Estimates, from a fitted model

# ML-estimated index of refraction; ML-estimated heat conductivity [W/(m K)]
Cs$_3$VF$_6$ is 1.48, 0.9
NbTeI$_3$ is 3.18, 0.77
YH$_5$S$_2$O$_8$ is 1.59, 1.5
Ca$_3$Co$_2$Si$_3$O$_{12}$ is 1.86, 6.2
FePAgHO$_5$ is 1.95, 2.2
Ti$_3$Sb$_4$O$_{12}$ is 2.32, 1.8
NaH4SeNO4 is 1.52, 1.0
Ba3TiSiPd2O11 is 2.21, 1.7
LaCaSbO is 3.11, 2.5
K$_2$Gd$_2$MgSi$_4$O$_{12}$F$_2$ [P2$_1$/c] is 1.62, 1.7
K2Sr(CO3)2 is 1.56, 1.4
Ni2As1.07P0.93O7 is 1.79, 4.2
Ca2As3H20S12Cl5 is 1.88, 0.9
Tl$_2$S$_6$Ga$_3$ is 2.41, 0.9
Fe$_4$TlSbS$_7$ [P6$_3$mc] is 3.16, 1.7
LiTaInHO$_5$ [P$\bar{1}$] is 1.96, 2.7